Estimates, from a fitted model

Columns: ML-estimated band gap [electronvolts]; ML-estimated mean atomic volume [Å³]; ML-estimated enthalpy of formation [eV/atom]; ML-estimated bulk modulus [gigapascals]; ML-estimated Vickers hardness H_V [HV]
Cs₀.₅Rb₁.₅Te 3.22 50.2 -1.2 11.7 34.9
Na₂.₇₆K₀.₂₄TaF₈ 6.73 13.07 -3.3 35.6 167
Pd₂TeMoO₇ 2.08 14.51 -1.2 40.3 463
Cu₂SbN₃ 0.88 12.39 0.32 127 695
Ag₁.₃₇₆K₀.₃₄₄Zn₁.₁₆Si₀.₉₉Se₄ 2.36 24.3 -0.62 44.2 244
Cs₃Tb₂HoTe₆ 2.11 39.0 -1.6 28.1 133
BaSr2Si3O9 [P-1] 6.52 14.34 -3.4 83 579
PtSeO [Pbca, #61] 0.98 16.11 -0.43 72 430
PbAgSeF 1.49 20.3 -1.1 59 79
In₂FeS₃.₅₆Se₀.₄₄ 1.30 22.5 -0.69 54 283
AlAgPb₃O₈ 1.65 13.55 -1.3 129 602
KCs₂ScCl₆ 5.57 31.8 -2.4 19.4 93
Ge₀.₀₂Pb₀.₉₈Se₀.₉₇S₀.₀₃ 0.24 28.6 -0.49 51 52
HSrBrO 5.75 19.29 -2.2 29.9 122
DyAs3S6 1.65 22.2 -0.70 33.7 134
KBiP0.4Nb1.6Se6 1.14 26.9 -0.77 26.7 181
ErAl3Sb2Se4Br10 2.27 31.5 -1.1 15.1 90
K3In2AsSe11 [Cc] 1.87 29.4 -0.65 17.6 103
Y₃CuSiTe₇ 1.10 28.5 -1.1 45.4 320
TaSb₂Br₁₁ 2.35 33.9 -0.76 11.0 69
Ca₅O₁₂ 4.68 12.24 -2.1 94 424
Er₀.₇₅Tb₀.₂₅Ni₀.₉₆Sb 0.17 20.6 -1.0 97 540
LiLa₂AgAs₂O₉ 3.73 13.61 -2.4 103 485
BaInAlSe₄ 3.03 29.9 -1.4 30.4 210